All results below come from a machine-learned surrogate that estimates what the named method would give; none is a calculation or measurement. Some random noise has been added.

For the binding energy for the first-neighbour pair formed by the Se_O substitutional defect and the Pd-on-Zn substitution in wurtzite ZnO (remark: all defects neutral), the ML-predicted HSE06 value is about 0.95 eV.
In the case of Cr(110) on YSi(111) (CrB structure) with O at an areal density of 9.6 nm^-2 trapped beneath the film (remark: not checked against measurements), the relaxed work of separation (cost per unit area of detaching the film, with the impurity on the more favourable face) from ML-predicted r2SCAN is about 2.0 J/m2.
ML-predicted r2SCAN+rVV10 | the Sn(100)/MoN(0001) (δ-MoN structure) stack with Si at a dose of 1.1e15 cm^-2 between the layers (remark: this method has passed no lab check, and failed one on pairs that react) | work of adhesion (energy per area to part the interface into relaxed surfaces, leaving the impurity where the energy is lower) | about 1.03 J/m2
Our ML-predicted HSE06 estimate of the pair binding energy (energy of the isolated neutral defects minus that of the neutral pair) for interstitial Au directly beside O on the S sublattice in bulk 2H-WS2 is 0.77 eV.
The ML-predicted HSE06 data give the pair binding energy (neutral charge states, negative if unbound) for a pair of adjacent defects in bixbyite Y2O3 comprising the Pd_i defect and an interstitial H atom as 1.28 eV.
For the binding energy (separated minus paired, all defects neutral) for the first-neighbour pair formed by the Pd_i defect and the O interstitial in SiGe, ordered as zinc blende (the real alloy is random), the ML-predicted HSE06 value is 0.5 eV.
Property: pairing energy (isolated neutral defects minus neutral pair, positive if bound); system: Cd at a site normally held by Al with a single vanadium interstitial as its nearest neighbour in Al2O3 (C2/m); ML-predicted HSE06 value: 6.47 eV.
The short answer is that the ML-predicted r2SCAN interfacial work of separation (both surfaces relaxed, impurity retained by the one that binds it more strongly) for the Ni(001)/Pd-ended delafossite-type PdCoO2(0001) stack with O at a coverage of 0.31 ML between the layers (remark: not checked against measurements) is about 2.9 J/m².
Note on interstitial Au added to a vacancy whose nearest neighbours include four Sn in Ge (Fd-3m) (remark: all defects neutral): binding energy of the added interstitial with ML-predicted HSE06 is 2.8 eV.
Entry for an extra F atom between lattice sites at the interface between Ta and Si(110) (remark: an idealized interface): ML-predicted r2SCAN interfacial segregation energy (energy at the preferred interface site, taking the semiconductor interior as zero) = -1.2 eV.
Note on the Au-on-Zn substitution and the Sb_Se substitutional defect side by side in ZnSe (F-43m): neutral binding energy (referenced to the two isolated neutral defects, positive if pairing is favoured) with ML-predicted HSE06 is about 0.9 eV.
Result for the amorphous HfO1.22N0.52/SiGe(001) heterointerface hosting a substitutional As atom (remark: an idealized interface; a learned potential made the glass), ML-predicted r2SCAN level, interface segregation energy (lowest-energy interface site minus semiconductor bulk site): -0.4 eV.
For Ti on a host lattice site adjacent to interstitial Cr in germanium, the pair stabilization energy (energy saved by combining two neutral defects into a neutral complex) expected from ML-predicted HSE06 is about 1.7 eV.
Within the ML-predicted HSE06 approximation, the cumulative binding energy for a vacancy whose nearest neighbours include two Te and one S in Si (Fd-3m) (remark: all defects neutral) takes the value 8.6 eV.
